Estimates for ideal, clean interfaces

Formula  Theory  Work of separation [J m-2]
fcc Cu(110) on top of cubic LaMg(110)  estimated r2SCAN+rVV10  2.7
antiperovskite Ti3InN(110) on top of body-centered tetragonal In(110)  estimated r2SCAN+rVV10  2.8